- monoclinic NbFeCaSrO6 (Cc, no. 9): ML-r2SCAN and HSE06 static dielectric constant ε<sub>0</sub> 49.6
- crystalline Y<sub>3</sub>AlN<sub>4</sub>/amorphous Al<sub>2</sub>O<sub>3</sub> interface, interfacial oxygen 7 nm⁻²: ML-r²SCAN (remark: a learned potential made the glass; this method failed a lab check) effective work function 4.34 eV